orthorhombic ScGePb₂Se₅ (Pbcn)
functional: ML-r2SCAN+rVV10
shear modulus: 19.1 GPa

monoclinic SrMg₄PdAu (Pm)
functional: ML-r2SCAN+rVV10
shear modulus: 21.0 GPa